These calculated values have been blurred a little, so none is exact

Calculations on the (La_Al–Cl_O) defect complex in alpha-aluminium oxide (space group R-3c, no. 167) with approximate HSE (remark: Cl_O–La_Al(-1) has rearranged away from the named sites; the host may rearrange around Cl_O–La_Al(-1)) yield a (+/−) defect level below the bottom of the conduction band of 0.29 eV.
With approximate HSE, we obtain for the (Sc_Zr–Ge_Zr) defect complex in monoclinic zirconium oxide (space group P2_1/c, no. 14) a binding energy of the complex (Ge_Zr (q = -2) + Sc_Zr (q = -1) → (Ge_Zr-Sc_Zr) (q = -3), positive = bound) of 0.37 eV.
Calculations on As on Si's site next to Zn on Si's site in diamond cubic Si (space group Fd-3m) with approximate HSE yield a (0/−) defect level above the top of the valence band of 1.2 eV.
With approximate HSE, we obtain for the (N_O–As_Si) defect complex in alpha-quartz silicon dioxide a binding energy of the complex (EF at midgap, positive = bound) of 2.39 eV.